# ML estimates for possibly hypothetical materials

When Ga0.89Ta0.11O1.112N0.332 glass is calculated with ML-HSE06 (remark: a learned potential made the glass), the predicted band gap (tail states included) is 3.5 eV.
We ran an ML model of the study of adsorption in HSE06+D4 (starting from r2SCAN's structures) on the (131) face of LuPd [#63] and found that its ΔE_ads(OH) at the HSE06-D4 level is -2.2 eV.
We ran ML-DD-RSH-CAM on DyHfN2Br [#156] (remark: 4f levels left out) and found that its predicted VBM–CBM gap is 3.0 eV.
When the (102) face of CaVFe [#38] is calculated with ML-r2SCAN, the γ_surf is 1.0 J/m².
We ran ML-r2SCAN on NiCa3O4 [#215] and found that its high-frequency dielectric constant is 3.7.
When Cl at the S position in KCeAuS3 [#63] is calculated with an ML model of the study of a defect (r2SCAN+rVV10, against HSE06's band edges, with one trapped carrier's self-interaction removed) (remark: further charges may be stable), the defect formation energy E_f (EF at midgap, most favorable chemical potentials) is 0.7 eV.
When Y2C on GaAs(001) is calculated with ML-r2SCAN, the interfacial energy per unit area (γ_int) is -1.9 J/m².
When amorphous Sn56P26Mg18 oxide is calculated with ML-r2SCAN+rVV10 (remark: a learned potential made the glass), the mass density (ρ) is 5.0 g/cm³.
When ScRhGa5 [#123] is calculated with ML-r2SCAN, the rigidity modulus is 51 GPa.
When CoLu on amorphous Al2O3 is calculated with ML-r2SCAN (remark: a learned potential made the glass), the ideal work of separation with unrelaxed surfaces is 2.8 J/m².
We ran ML-r2SCAN on CaMg5O6 [C2/m] and found that its average electron effective mass is 0.4 m_e.
We ran an ML model of the study of adsorption in HSE06+D4 (starting from r2SCAN+rVV10's structures) on the (100) surface of CdBeS2 [P-4m2] and found that its oxygen adsorption energy E_ads at the HSE06-D4 level is 1.6 eV.
When the Ni_Pb + Pb_Ni antisite pair in PbNiO2 [#15] (charge: 0) is calculated with ML-r2SCAN+U, the defect formation energy E_form of a closely spaced antisite pair is 2.2 eV.
When MgAg(100) [Pm-3m]/BiPO4(0001) [P3121] is calculated with ML-r2SCAN+rVV10 with HSE06 band edges (remark: this method failed a lab check), the n-type Schottky barrier is 1.3 eV.
We ran ML-r2SCAN on Ba4AlNbO8 [#14] and found that its hole effective mass mp* is 10 m_e.
We ran ML-r2SCAN on C53B39Cu8 glass (remark: a learned potential made the glass; the modulus is about 15% above a fully relaxed glass's) and found that its Young's modulus (Y) is 195 GPa.